Surrogate-model predictions

monoclinic HfO2 (space group P21/c), Sc_Hf-Si_Hf complex by ML-HSE06 => association energy for Sc_Hf(-1) + Si_Hf(-1) → Sc_Hf–Si_Hf(-2) 0.07 eV
α-quartz SiO2 (space group P3221), complex of Sn on the Si sublattice and the Na_Si substitutional defect at nearest-neighbour separation by surrogate HSE06 => binding energy (positive if they attract) (Fermi level at the valence band's top) 0.62 eV